Surrogate-model predictions

[estimated r²SCAN+rVV10] K(110) on SnO2-terminated BaSnO3(001) (remark: this method failed a lab check: a work of adhesion's change between two substrates): work of separation = 1.71 J/m²
[estimated r²SCAN+rVV10] rhombohedral NaTmS2(0001)/orthorhombic TlF3(101) stack: work of separation = 1.4 J/m²
[estimated r²SCAN+rVV10] CsCl-type HoRh(110)/CaF2-type NiSi2(110) stack: work of separation = 2.99 J/m²
[estimated r²SCAN+rVV10] Li(110) on Ta2Si(101) (CuAl2 structure) (remark: this method has passed no lab check, and failed one on pairs that react): work of separation = 2 J/m²